ML estimates for known or invented materials (not calculations)

Compound	Space group	Case	Functional	Ionization energy [eV]
monoclinic SnIn3MgP5	P2_1, No. 4	(001) surface plane, from the bulk band edges	ML-r2SCAN	5.27
Co(AsF3)2(AsF6)2	P21/c	(001) surface, from the bulk band edges	ML-HSE06	9.80
tetragonal In3Al3Li6Te4O8	I-4, No. 82	(103) surface plane, from the bulk band edges	ML-HSE06	5.73
orthorhombic ScK2Cl5	Pnma, No. 62	(110) surface plane, from the bulk band edges	ML-r2SCAN+rVV10	7.04
monoclinic Rb2Ni(TeO4)2·6H2O	P2_1/c, No. 14	(100) surface plane, from the bulk band edges	ML-HSE06	6.84
Cs2AgIn2GaTe6	C2/c	(20-1) surface, from the bulk band edges	ML-HSE06	4.77
tetragonal AuSr4AsS2	I4/mmm, No. 139	(110) surface plane, from the bulk band edges	ML-HSE06	3.73
orthorhombic Cu2Ba3O5	Immm, No. 71	(001) surface plane, from the bulk band edges	ML-HSE06	3.11
K2PbZnO4	Pc	(001) surface, from the bulk band edges	ML-HSE06	5.68
tetragonal CoNbO4	I4_1/amd, No. 141	(112) surface plane, from the bulk band edges	ML-r2SCAN	7.30
Tl2GaNiCl6	Cc	(33-1) surface, from the bulk band edges	ML-r2SCAN+U	6.70
Sr2BeTeO6	C2/m	(001) surface, from the bulk band edges	ML-r2SCAN	5.05
orthorhombic NaC3O3	Fddd, No. 70	(011) surface plane, from the bulk band edges	ML-HSE06	6.31
hexagonal ThKAsSe	P6_3/mmc, No. 194	(10-11) surface plane, from the bulk band edges	ML-HSE06	4.21
La2As3P3O18	Pbcm	(011) surface, from the bulk band edges	ML-HSE06	8.91
triclinic AuLu3O6	P-1, No. 2	(01-2) surface plane, from the bulk band edges	ML-r2SCAN+U	6.38
NaPtF5	C2/c	(11-1) surface, from the bulk band edges	ML-HSE06	9.04
tetragonal ordered Mg0.5Zn0.5O	P-4m2, No. 115	(111) surface plane, from the bulk band edges	ML-HSE06	6.56
triclinic GaIn3Zn3Al2Po12	P-1, No. 2	(010) surface plane, from the bulk band edges	ML-r2SCAN	4.92
triclinic CuSr2TeO6	P-1, No. 2	(010) surface plane, from the bulk band edges	ML-r2SCAN	5.02
orthorhombic V5Nb2Li2O15	Pca2_1, No. 29	(010) surface plane, from the bulk band edges	ML-r2SCAN	5.36
monoclinic ScSnO4	P2/c, No. 13	(111) surface plane, from the bulk band edges	ML-HSE06	7.79
Zn3FeCr8S16	R3m	(11-20) surface, from the bulk band edges	ML-r2SCAN	5.61
Hg2BeZnS4	I-42m	(001) surface, from the bulk band edges	ML-r2SCAN	5.52
rhombohedral Pb2Tl2S3	R-3m, No. 166	(01-12) surface plane, from the bulk band edges	ML-HSE06	4.23
triclinic Na15AgC8N16	P-1, No. 2	(010) surface plane, from the bulk band edges	ML-r2SCAN	4.02
rhombohedral MgGeO3	R-3, No. 148	(10-11) surface plane, from the bulk band edges	ML-HSE06	9.53
tetragonal Cd3Mg2TeS4	I-4m2, No. 119	(001) surface plane, from the bulk band edges	ML-HSE06	6.18
C7H9NO2S	P1	(-111) surface, from the bulk band edges	ML-HSE06	6.36
monoclinic NbSe3	P2_1/m, No. 11	(001) surface plane, from the bulk band edges	ML-r2SCAN+rVV10	5.10
monoclinic C2H5AgBr2O5	P2_1/c, No. 14	(010) surface plane, from the bulk band edges	ML-r2SCAN+rVV10	6.08
monoclinic KVF4·2H2O	C2/c, No. 15	(10-1) surface plane, from the bulk band edges	ML-HSE06	5.94